{"formula": "AuYSi", "sg": "P6_3mc", "xc": "ML-r²SCAN, quasi-harmonic to first order", "mean linear thermal expansion coefficient at 300 K from r2SCAN [10⁻⁶/K]": 11}
{"formula": "a-Si-Al-Ta-O-N (cation ratio Si:Al:Ta = 84:10:6, N/(N+O) = 0.22)", "xc": "ML-r2SCAN meta-GGA", "remark": "a learned potential made the glass", "formation energy E_f [eV atom⁻¹]": -2.4}